Estimated by a model fitted to DFT

When a film of TiAlN₂ (001) [rock salt (100)] on YPd₃ (111) is calculated with ML-estimated r²SCAN+rVV10, the ideal work of separation is 2.42 J/m2.